# Surrogate-model predictions for known or invented materials (not simulated directly)

ML-r2SCAN+U+rVV10 gives F6Sn2Zr [P-1, triclinic] (remark: without LO-TO splitting) a highest Γ-point phonon frequency of 505 cm-1.

ML-r2SCAN+rVV10 with HSE06 band edges gives ZnP2(001) with a hexagonal NbN(10-10) overlayer (remark: this method failed a lab check) an n-type barrier height of 1.29 eV.

ML-r2SCAN+rVV10 with HSE06 band edges predicts that the RbNdS2(0001)/ZnCN2(100) heterointerface (remark: 4f levels left out) has a hole barrier from RbNdS2 into ZnCN2 of 3.06 eV.

ML-r2SCAN+rVV10 predicts that a film of CuAl2(101) on YOF(0001) (remark: this method failed a lab check) has an ideal work of separation of 0.41 J m⁻².

ML-r2SCAN+rVV10 gives two-layer BiBr3 (remark: this method failed a lab check) a W_sep of 0.179 J m⁻².

ML-r2SCAN+rVV10 gives glassy Si0.76Zr0.24O0.819N0.787 (remark: a learned potential made the glass) a mass density of 3.46 g/cm3.

ML-r2SCAN+rVV10 predicts that bilayer Nb2PdSe6 (remark: this method failed a lab check) has a W_sep of 0.355 J m⁻².

ML-DD-RSH-CAM predicts that a Sn substitutional on As (Sn_As) in B6As (boron subarsenide) [R-3m, rhombohedral] (remark: further charges may be stable) has a (1−/0) thermodynamic transition level above the valence band edge of 1.23 eV.

ML-r2SCAN+rVV10 gives As20Ga19Tl (110) [I4/m, tetragonal] a surface energy γ of 0.74 J m⁻².

ML-r2SCAN meta-GGA predicts that Ag5Au8CaCu3Y4 [P1, triclinic] has a plasma frequency ωp of 3.95 eV.

ML-r2SCAN+rVV10 gives PtSnO4 [C2/m] a heat of formation of -1.18 eV atom⁻¹.

ML-HSE06, on the structure from r2SCAN+U gives Hf5O9 [P-1, triclinic] an electronic contribution to the dielectric constant of 5.08.